TlSrSbI6 [P312]
functional: ML-hybrid DFT (HSE06)
predicted Eg: 2.69 eV

Al1 Cd1 P1 S1 [R3m]
functional: ML-HSE06+D3
predicted Eg: 2.81 eV

Al5 Ga4 Sb9 [I-4m2]
functional: ML-DD-r2SCANH with spin-orbit coupling
predicted Eg: 1.13 eV

As2 Hg1 K2 Rb2 [R-3m]
functional: ML-hybrid DFT (HSE06)
predicted Eg: 1.25 eV

B1 Na1 O4 Zn2 [P-1]
functional: ML-hybrid DFT (HSE06)
predicted Eg: 4.28 eV

Ge3 Li1 N4 [Pbca]
functional: ML-QSGW
predicted Eg: 5.18 eV

As2 Be2 O8 Pb1 [P21/c]
functional: ML-G0W0 with spin-orbit coupling
predicted Eg: 6.47 eV

As1 Os1 S1 [Fdd2]
functional: ML-DD-RSH-CAM with spin-orbit coupling
predicted Eg: 1.37 eV

Al1 O11 Pb3 Rb1 Zr3 [P-1]
functional: ML-DD-RSH-CAM with spin-orbit coupling
predicted Eg: 4.48 eV

RbTl3Cl4 [Cmmm]
functional: ML-hybrid DFT (HSE06)
predicted Eg: 3.40 eV

Ni1 O6 Pr2 Zr1 [P21/c]
functional: ML-hybrid DFT (HSE06)
remark: 4f levels left out
predicted Eg: 5.12 eV

MgGe2O5 [P-1]
functional: ML-hybrid DFT (HSE06)
predicted Eg: 4.62 eV

Ag3 Ca8 Si12 Sn2 Y3 [P-3m1]
functional: ML-hybrid DFT (HSE06)
predicted Eg: 0.00 eV

Ca9 N8 Tm2 [P-3m1]
functional: ML-hybrid DFT (HSE06)
remark: 4f levels left out
predicted Eg: 1.49 eV

Ba25 Bi2 O37 Ra7 S1 [C2/c]
functional: ML-hybrid DFT (HSE06)
predicted Eg: 2.41 eV

Ca6 Fe1 Mo4 O31 Si9 [P-1]
functional: ML-hybrid DFT (HSE06)
predicted Eg: 2.76 eV

Ag1 Al1 Cu1 S4 Si1 [Pna21]
functional: ML-hybrid DFT (HSE06)
predicted Eg: 2.66 eV

O3 Se1 [Fd-3m]
functional: ML-GW (G0W0 from HSE06)
predicted Eg: 3.90 eV

Al1 Rb6 Sb3 [P21/m]
functional: ML-hybrid DFT (HSE06)
predicted Eg: 1.12 eV

PdC6N2H18Cl2 [C2/m]
functional: ML-hybrid DFT (HSE06)
predicted Eg: 4.09 eV

Au1 Bi1 Pd1 Sb1 Sc2 [I212121]
functional: ML-hybrid DFT (HSE06)
predicted Eg: 0.15 eV

Pt8 S3 Sb8 Te3 [R-3m]
functional: ML-hybrid DFT (HSE06)
predicted Eg: 0.00 eV

As2 O1 Se1 Sr5 [P4/mmm]
functional: ML-hybrid DFT (HSE06)
predicted Eg: 1.74 eV

Sr6Al2SiTe3O20 [C2/m]
functional: ML-hybrid DFT (HSE06)
predicted Eg: 3.62 eV

Al1 Ga4 Mg2 Se4 Te5 [P-1]
functional: ML-hybrid DFT (HSE06)
predicted Eg: 1.37 eV

Ba1 Te3 Y2 [P-3m1]
functional: ML-hybrid DFT (HSE06)
predicted Eg: 0.00 eV

Cl5 V2 [P21/m]
functional: ML-hybrid DFT (HSE06)
predicted Eg: 0.60 eV

Ba2 Br4 Ca1 O5 Si2 [P4212]
functional: ML-hybrid DFT (HSE06)
predicted Eg: 5.86 eV

Ag1 B6 Li1 Mo1 [P63/mmc]
functional: ML-hybrid DFT (HSE06)
predicted Eg: 0.00 eV

Ge1 N4 S1 Zn2 [Pmn21]
functional: ML-GW (G0W0 from r2SCAN)
predicted Eg: 3.83 eV

Au1 Ir2 Ni8 [C2/m]
functional: ML-hybrid DFT (HSE06)
predicted Eg: 0.00 eV

Bi3 Mn1 S4 [C2]
functional: ML-HSEsol
predicted Eg: 0.00 eV